Estimated by a model fitted to DFT

With ML-predicted HSE06, we obtain for In occupying one Zn site adjacent to substitutional Mo on the Zn site in wurtzite ZnO (space group P63mc) (remark: shallow levels aren't counted) a ε(+2/+1) referenced to the valence band edge of 2.3 eV.
With ML-estimated HSE06, we obtain for the Pd_Si-Pd_Si complex in c-Si a neutral complex dissociation energy of 1.27 eV.
With ML-predicted HSE06, we obtain for a nearest-neighbor pair of Be replacing a Si atom and Al in place of one Si atom in Si2N2O (space group Cmc21) (remark: shallow levels aren't counted) a 0/-1 level, VBM-referenced of 1.12 eV.
With surrogate r2SCAN, we obtain for interstitial Br carrying total charge -1 in GaP (zinc-blende) a kinetic barrier to long-range diffusion of 0.92 eV.
Calculations on the nearest-neighbour configuration of Ta occupying one Be site and the Be monovacancy in wurtzite BeO with ML-estimated HSE06 yield a binding energy (positive if they attract) (Ta_Be(+1) + v_Be(-2) → Ta_Be–v_Be(-1)) of 1.78 eV.
With surrogate HSE06, we obtain for Sb on In's site next to Sn on In's site in In0.5Ga0.5As, with In and Ga in alternate (001) planes (the real alloy is mostly random) a binding energy for Sb_In(+2) + Sn_In(+1) + 2 e⁻ → Sb_In–Sn_In(+1) of -0.49 eV.
With estimated HSE06, we obtain for As on the O site paired with a O vacancy with charge +3 in hexagonal La2O3 a diffusion barrier of 1.73 eV.
Calculations on the nearest-neighbour configuration of the Te-on-O substitution and the W_Hf substitutional defect in polar orthorhombic HfO2 with ML-HSE06 yield a binding energy of the +8 complex of -1.34 eV.
With ML-estimated HSE06, we obtain for As on C's site next to Ni on C's site in cubic diamond (C) (remark: shallow levels aren't counted) a CBM-referenced depth of ε(0/-1) of 2.43 eV.
With ML-estimated HSE06, we obtain for Na on Ga's site next to a vacancy of Ga in β-Ga2O3 (space group C2/m) a binding energy for Na_Ga(-1) + v_Ga(+1) → Na_Ga–v_Ga(0) of 1.79 eV.
Calculations on F on As's site next to interstitial As in zinc-blende GaAs with estimated HSE06 (remark: shallow levels aren't counted) yield an energy of the 0/-1 transition below the conduction band bottom of 0.4 eV.
With ML-estimated r2SCAN, we obtain for the interstitial S atom [0] in zinc-blende GaSb a migration enthalpy of 0.83 eV.